nickel (001) coating on lanthanum scandate (010)
functional: ML-r2SCAN+rVV10 with HSE06 band edges
φBn: 3.09 eV